Surrogate-model predictions

Compound & Theory & Remark & Ideal work of separation (W$_{sep}$) [J/m2] \\
\hline
tetragonal Zr$_3$Te(100)/tetragonal Ta$_2$B(001) stack & estimated r2SCAN+rVV10 & - & 3.54 \\
cubic Ir(110)/cubic SrPd$_2$(100) stack & estimated r2SCAN+rVV10 & - & 3.44 \\
cubic NiAl(110)/trigonal Ni$_2$In$_3$(10-10) stack & estimated r2SCAN+rVV10 & - & 2.39 \\
pyrochlore Bi$_2$Ru$_2$O$_7$(111)/rhombohedral Bi$_3$Se$_4$(0001) stack & estimated r2SCAN+rVV10 & - & 0.66 \\
I41/a BaWO4(001) on Pm-3m BaSnO3(110) & estimated r2SCAN+rVV10 & - & 0.95 \\
face-centered cubic Au(111)/hexagonal Ta$_5$N$_6$(0001) stack & estimated r2SCAN+rVV10 & - & 2.81 \\
cubic LaRu$_2$(111)/hexagonal Dy(0001) stack & estimated r2SCAN+rVV10 & - & 2.66 \\
orthorhombic Si$_2$CN$_4$(100)/orthorhombic BeSiN$_2$(010) stack & estimated r2SCAN+rVV10 & - & 2.45 \\
hexagonal Ru(0001)/trigonal SrMg$_2$Bi$_2$(10-11) stack & estimated r2SCAN+rVV10 & this method failed a lab check: work of separation & 1.79 \\
body-centered cubic Li(100)/cubic RuAl(110) stack & estimated r2SCAN+rVV10 & - & 2.28 \\
Cmcm CrB(010) on I4/mmm Ca4Bi2O(001) & estimated r2SCAN+rVV10 & this method failed a lab check: work of separation & 1.59 \\
orthorhombic Y$_4$C$_5$(010)/TiO$_2$(110) [P4$_2$/mnm] stack & estimated r2SCAN+rVV10 & this method failed a lab check: work of separation & 2.28 \\
F-43m ScPdSb(110) on P42/ncm AuI(001) & estimated r2SCAN+rVV10 & - & 0.69 \\
L12 Ni$_3$Si(111)/cubic BaF$_2$(111) stack & estimated r2SCAN+rVV10 & this method failed a lab check: work of separation & 0.63 \\
P3121 GeO2(10-11) on P63mc AlN(10-10) & estimated r2SCAN+rVV10 & - & 1.88 \\
cubic Pd$_{16}$S$_7$(110)/tetragonal LaCuOSe(100) stack & estimated r2SCAN+rVV10 & this method failed a lab check: work of separation & 1.57 \\